Surrogate-model predictions

| compound | space group | case | functional | result |
|---|---|---|---|---|
| sphalerite ZnSe | - | Sb_Zn substitution beside a Mg_Zn substitution | ML-HSE06 | charge-conserving binding energy for Mg_Zn(0) + Sb_Zn(+1) → Mg_Zn–Sb_Zn(+1) 0.14 eV |
| bixbyite In2O3 | - | Ga replacing an In atom next to a V_O vacancy | ML-estimated HSE06 | charge-conserving binding energy for Ga_In(0) + v_O(+2) → Ga_In–v_O(+2) 0.49 eV |
| rock-salt MgO | - | interstitial Co next to interstitial Cu | estimated HSE06 | binding energy (positive if they attract) (Co_i(+2) + Cu_i(+1) → Co_i–Cu_i(+3)) -0.48 eV |
| bulk 2H-MoS2 | - | Be substituting for Mo next to an extra, interstitial O atom | ML-estimated HSE06 | complex binding energy for total charge -3 0.28 eV |
| 2H-WSe2 | P63/mmc | Te replacing a Se atom next to a K_i interstitial | estimated HSE06 | binding energy (positive if they attract) (Te_Se(0) + K_i(+1) → Te_Se–K_i(+1)) -0.02 eV |
| m-HfO2 | - | substitutional Se on the O site adjacent to an extra O atom between lattice sites | estimated HSE06 | binding energy for all-neutral constituents 1.67 eV |
| zircon-type HfSiO4 | - | single C atom replacing Hf adjacent to P at a site normally held by Si | estimated HSE06 | reaction energy gain for C_Hf(-2) + P_Si(+1) → C_Hf–P_Si(-1) 1.51 eV |
| diamond (C) | - | first-neighbour pair formed by an empty C lattice site and Te at a site normally held by C | surrogate HSE06 | complex binding energy, Te_C(0) + v_C(-2) → Te_C–v_C(-2) 10.82 eV |
| zinc-blende CdTe | - | complex of the Hf-on-Cd substitution and In occupying one Cd site at nearest-neighbour separation | ML-HSE06 | binding energy (Fermi level at mid-gap) -0.47 eV |
| cubic AlAs | - | Ca on Al's site next to Sr on Al's site | ML-estimated HSE06 | binding energy (positive if they attract) (Ca_Al(0) + Sr_Al(+1) → Ca_Al–Sr_Al(+1)) 0.33 eV |
| wurtzite ZnO | - | complex of yttrium substituting for zinc and a zinc atom at an interstitial site | ML-HSE06 | binding energy with the Fermi level at mid-gap -0.9 eV |
| c-Si | - | Mn_i defect immediately neighbouring a single Sb atom replacing Si | surrogate HSE06 | pair binding energy at total charge +1 0.07 eV |
| alpha-Ge | - | Cr_Ge-Cr_Ge complex | ML-HSE06 | binding energy in the neutral charge state 0.18 eV |
| wurtzite GaN | - | Mn at a site normally held by Ga next to substitutional P on the N site | surrogate HSE06 | binding energy of the 0 complex 0.64 eV |
| 4H-SiC | - | Be_Si substitutional defect and an extra N atom between lattice sites on neighbouring sites | ML-estimated HSE06 | pair binding energy for a Fermi level at the conduction band's bottom -0.14 eV |
| zinc-blende GaAs | - | substitutional Mn on the Ga sublattice next to P substituting for As | ML-HSE06 | energy lowering upon pairing, Mn_Ga(+1) + P_As(0) → Mn_Ga–P_As(+1) 0.12 eV |
| h-BN | P63/mmc | nearest-neighbour pair of the Zr_B substitutional defect and Sr substituting for B | ML-HSE06 | complex binding energy for total charge +2 0.83 eV |
| InGaZnO4 | P2/m | K on Ga's site next to Sn on In's site, an ordered alloy | ML-HSE06 | binding energy (positive if they attract) (K_Ga(-2) + Sn_In(+1) → K_Ga–Sn_In(-1)) 0.67 eV |
| zinc-blende GaP | F-43m | I_P substitutional defect as a nearest neighbour of the N-on-P substitution | surrogate HSE06 | binding energy of the 0 complex 0.33 eV |
| α-Al2O3 | R-3c | complex of a V_O vacancy and a sodium atom at an interstitial site | ML-HSE06 | energy gain upon v_O(0) + Na_i(+1) → v_O–Na_i(+1) 0.99 eV |
| hexagonal La2O3 | P-3m1 | Sr on La's site next to interstitial F | ML-predicted HSE06 | charge-neutral pair binding energy 0.84 eV |
| β-Ga2O3 | - | Cl interstitial adjacent to an interstitial N atom | surrogate HSE06 | defect-pair binding energy for Cl_i(+1) + N_i(+1) → Cl_i–N_i(+2) 0.23 eV |
| monoclinic ZrO2 | - | Y-on-Zr substitution adjacent to a single Li atom replacing Zr | ML-HSE06 | charge-neutral pair binding energy 1.25 eV |
| alpha-quartz GeO2 | P3121 | interstitial Li next to interstitial N | estimated HSE06 | binding energy (positive if they attract) (Li_i(+1) + N_i(+1) → Li_i–N_i(+2)) -0.5 eV |
| wurtzite AlN | - | complex of magnesium substituting for aluminum and substitutional tin on the aluminum sublattice | ML-HSE06 | binding energy of the -2 complex -0.32 eV |
| β-Si3N4 | - | Te on N's site next to Zn on Si's site | ML-predicted HSE06 | binding energy in the neutral charge state 6.65 eV |
| zinc-blende ZnS | - | interstitial C atom next to Si substituting for Zn | ML-HSE06 | complex binding energy with E_F at the conduction band's bottom 1.16 eV |
| rhombohedral LaAlO3 | R-3c | missing lanthanum atom beside beryllium in place of one lanthanum atom | ML-HSE06 | binding energy (positive if they attract) (Fermi level at mid-gap) -0.07 eV |
| HfZrO4 | Pc | Ge atom occupying a Hf site next to an extra, interstitial O atom, an ordered alloy | surrogate HSE06 | binding energy (positive if they attract) (Ge_Hf(0) + O_i(+2) → Ge_Hf–O_i(+2)) 0.72 eV |
| CuAu-I ordered InGaAs2 | - | nearest-neighbor pair of a sodium atom at an interstitial site and tungsten replacing a gallium atom, an ordered alloy | ML-estimated HSE06 | binding energy at E_F = the conduction band's bottom -0.07 eV |
| rutile SnO2 | - | complex of K replacing a Sn atom and interstitial Cu | ML-predicted HSE06 | pair binding energy for a Fermi level at the valence band's top 0.57 eV |
| tetragonal SrTiO3 | - | Si occupying one Ti site next to one In atom in place of a host Sr atom | ML-predicted HSE06 | energy released by the reaction In_Sr(+1) + Si_Ti(0) → In_Sr–Si_Ti(+1) -0.01 eV |